Properties predicted by machine learning for materials that may not exist (not calculations)

Q: What does ML-PBEsol+U give for BiFeO3 (R-3c)?
A: The static dielectric constant is 91.

Task: estimate the ML-r2SCAN result for In1 La2 O6 Sc1 (R3).
Answer: static dielectric constant 25